Estimates, from a fitted model

# ML-estimated melting point [K]; ML-estimated bulk modulus B [gigapascals]; ML-estimated volume per atom V₀ [Å^3]; ML-estimated highest zone-center phonon frequency [cm⁻¹]; ML-estimated formation enthalpy [eV/atom]
Mg2Ga3 | 709, 57, 19.02, 264, -0.15
AgS$_{2}$ | 857, 59, 19.64, 481, -0.09
hafnium tetrabromide (P2/c) | 693, 12, 32.5, 261, -1.58
Ga$_{2}$GeO$_{5}$ | 1732, 130, 11.76, 957, -2.16
CuLa | 972, 47, 24.4, 126, -0.15
Mg$_{2}$Ir | 1402, 90, 17.18, 324, -0.36
Al$_{2}$SrB$_{4}$O$_{10}$ | 1436, 140, 9.24, 1413, -3.09
Ni3Ga2Se2 (R-3m) | 1044, 80, 15.54, 286, -0.47
K0.63Cs0.37Cl | 937, 17, 34.3, 155, -2.28
RbSbO$_{3}$ (R$\bar{3}$) | 1687, 69, 16.21, 698, -1.85
CeRb$_{3}$Br$_{6}$ (Fm$\bar{3}$m) | 964, 14, 40.9, 171, -2.11
AgCaSeF | 1407, 64, 18.47, 304, -2.14
Rb3CrSiPt | 935, 21, 33.3, 412, -0.23
Mo$_{2}$Cu | 1795, 220, 14.39, 291, 0.08
BaK6O4 | 1102, 35, 21.6, 309, -1.58
Cl$_{2}$Xe | 297, 7.7, 34.6, 440, -0.16
YOs3 | 2457, 240, 16.89, 265, -0.12
Al$_{3}$Dy | 1617, 77, 19.27, 303, -0.45
F$_{2}$ | 78.0, 4.0, 15.15, 1108, -0.22
Cr$_{2}$Ho | 1594, 90, 17.55, 281, 0.05
PdBa (Pm$\bar{3}$m) | 1206, 36, 30.0, 126, -0.58
MgSi | 1164, 61, 19.13, 371, -0.10
selenium tetrafluoride | 250, 11, 15.68, 756, -1.68
ZnCl4 (P21/c) | 316, 11, 27.2, 433, -0.88
Pb$_{2}$Ga$_{6}$O$_{11}$ | 1512, 80, 13.79, 830, -1.97
CeGa3 | 1455, 80, 20.9, 216, -0.59
Ga$_{7}$Al$_{3}$Mn$_{3}$Te$_{18}$ | 1053, 33, 30.6, 321, -0.52
SrBa$_{3}$H$_{3}$I$_{2}$Br$_{3}$ | 1071, 27, 28.7, 710, -1.81
La$_{4.8}$Eu$_{0.2}$Ge$_{3}$ | 1672, 52, 29.9, 180, -0.82
La$_{3}$Cd$_{4}$HoO$_{10}$ | 1787, 120, 15.03, 600, -2.67
Ag5Fe3GeS10Zn | 1108, 62, 20.9, 393, -0.44
BaCaGd6GeS13 | 1683, 69, 22.8, 382, -2.13